{"formula": "Cu1 Y1 Zr1", "sg": "Cmcm, orthorhombic", "xc": "ML-DFT-r2SCAN", "mean imaginary part of the interband dielectric function from 800 to 2500 nm": 38}
{"formula": "Ba2 Ni1 Pd1 Zn6", "sg": "Fm-3m, cubic", "xc": "ML-DFT-r2SCAN", "mean imaginary part of the interband dielectric function from 800 to 2500 nm": 15}
{"formula": "Cu5 La1", "sg": "P6/mmm, hexagonal", "xc": "ML-DFT-r2SCAN", "mean imaginary part of the interband dielectric function from 800 to 2500 nm": 42}
{"formula": "Au10 Ca1 Zn2", "sg": "Fmmm, orthorhombic", "xc": "ML-DFT-r2SCAN", "mean imaginary part of the interband dielectric function from 800 to 2500 nm": 52}
{"formula": "Nb3 Pd2 Rh3", "sg": "Pmmm, orthorhombic", "xc": "ML-DFT-r2SCAN", "mean imaginary part of the interband dielectric function from 800 to 2500 nm": 57}
{"formula": "Ca1 In1 Y2", "sg": "P4/mmm, tetragonal", "xc": "ML-DFT-r2SCAN", "mean imaginary part of the interband dielectric function from 800 to 2500 nm": 32}
{"formula": "MgZr2NbFe5Ge2", "sg": "I-42m", "xc": "ML-DFT-r2SCAN", "mean imaginary part of the interband dielectric function from 800 to 2500 nm": 38}
{"formula": "Co12 Mg1 Ti3", "sg": "P4/mmm, tetragonal", "xc": "ML-DFT-r2SCAN", "mean imaginary part of the interband dielectric function from 800 to 2500 nm": 41}
{"formula": "Bi16 Rh1 Sn7", "sg": "Amm2, orthorhombic", "xc": "ML-r2SCAN+rVV10", "mean imaginary part of the interband dielectric function from 800 to 2500 nm": 76}
{"formula": "Ni2 Pr1 Zn9", "sg": "I41/amd, tetragonal", "xc": "ML-DFT-r2SCAN", "mean imaginary part of the interband dielectric function from 800 to 2500 nm": 49}
{"formula": "Ba2 Ca1 Zn2", "sg": "Cm, monoclinic", "xc": "ML-DFT-r2SCAN", "mean imaginary part of the interband dielectric function from 800 to 2500 nm": 37}
{"formula": "Ti2 Zn3", "sg": "I4/mmm, tetragonal", "xc": "ML-DFT-r2SCAN", "mean imaginary part of the interband dielectric function from 800 to 2500 nm": 28}
{"formula": "LaZnAl2", "sg": "Pnma", "xc": "ML-DFT-r2SCAN", "mean imaginary part of the interband dielectric function from 800 to 2500 nm": 30}
{"formula": "Au8 Ca1 Ga4 Mg1 Zn2", "sg": "Amm2, orthorhombic", "xc": "ML-DFT-r2SCAN", "mean imaginary part of the interband dielectric function from 800 to 2500 nm": 59}
{"formula": "Pd2 Zn3 Zr1", "sg": "P4mm, tetragonal", "xc": "ML-DFT-r2SCAN", "mean imaginary part of the interband dielectric function from 800 to 2500 nm": 42}
{"formula": "Co1 Ga4 K1", "sg": "Pmma, orthorhombic", "xc": "ML-DFT-r2SCAN", "mean imaginary part of the interband dielectric function from 800 to 2500 nm": 21}
{"formula": "Al12 Mg2 Rh3 Sc1", "sg": "P-6, hexagonal", "xc": "ML-DFT-r2SCAN", "mean imaginary part of the interband dielectric function from 800 to 2500 nm": 46}
{"formula": "In2 Ir1 Sc1", "sg": "Cmcm, orthorhombic", "xc": "ML-DFT-r2SCAN", "mean imaginary part of the interband dielectric function from 800 to 2500 nm": 28}
{"formula": "Li3Mn2Cu2Au3", "sg": "C2/m", "xc": "ML-DFT-r2SCAN", "mean imaginary part of the interband dielectric function from 800 to 2500 nm": 38}
{"formula": "Li8HfGa2Ge2W2N6", "sg": "Cmcm", "xc": "ML-DFT-r2SCAN", "mean imaginary part of the interband dielectric function from 800 to 2500 nm": 14}
{"formula": "Ag2 Ga1 Zn2", "sg": "C2/c, monoclinic", "xc": "ML-DFT-r2SCAN", "mean imaginary part of the interband dielectric function from 800 to 2500 nm": 33}
{"formula": "Li3 Nb1 Y2", "sg": "R-3m, rhombohedral", "xc": "ML-DFT-r2SCAN", "mean imaginary part of the interband dielectric function from 800 to 2500 nm": 39}
{"formula": "La25Ti", "sg": "P63/m", "xc": "ML-DFT-r2SCAN", "mean imaginary part of the interband dielectric function from 800 to 2500 nm": 62}
{"formula": "Ni1 O6 Pd1 Rh2", "sg": "Cmmm, orthorhombic", "xc": "ML-r2SCAN+U", "mean imaginary part of the interband dielectric function from 800 to 2500 nm": 11}